These notes report only estimates from a machine-learned model of what the named methods would give, not calculations or measurements. Some random noise has been added.

In the case of the defect formed when a vacant O site captures an extra O atom between lattice sites in hexagonal La2O3, the pair binding energy (neutral charge states, negative if unbound) from surrogate HSE06 is 6.85 eV.
The value we adopt for the surrogate r2SCAN interfacial segregation energy of As substituting for Si sitting between the Pt3Si (cementite type) film and the SiGe(110) surface (remark: an idealized interface) is -0.7 eV.
In this work, the relaxed interfacial work of separation for Ir(001) on B-type pentoxide-type Ta2O5(110) with O at a dose of 4.1e14 cm^-2 where the two meet (remark: this method failed a lab check: a work of adhesion's change between two substrates) at the surrogate r2SCAN+rVV10 level is 1.08 J/m2.
The neutral binding energy (referenced to the two isolated neutral defects, positive if pairing is favoured) obtained with surrogate HSE06 for the nearest-neighbour configuration of As on the Si sublattice and Mn at an interstitial site in Si (Fd-3m) is 0.2 eV.
